Surrogate-model predictions

With estimated r²SCAN+rVV10, we obtain for R$\bar{3}$m Sr$_3$V$_2$O$_8$ (0001) with a Pm$\bar{3}$m SrTl (111) overlayer (remark: this method failed a lab check: work of separation) a work of separation W$_{sep}$ of 1.46 J/m^2.
With estimated r²SCAN+rVV10, we obtain for Pm$\bar{3}$m UO$_3$ (110) with an I4/m Ba$_2$CaWO$_6$ (112) overlayer a work of separation W$_{sep}$ of 1.99 J/m^2.
With estimated r²SCAN+rVV10, we obtain for C2/m CuAl(11-2) on Pm-3m MgPd(110) a work of separation W$_{sep}$ of 2.68 J/m^2.
With estimated r²SCAN+rVV10, we obtain for P4/mcc TaTe$_4$ (100) with a P$\bar{6}$2m Pd$_2$Si (10$\bar{1}$0) overlayer a work of separation W$_{sep}$ of 1.26 J/m^2.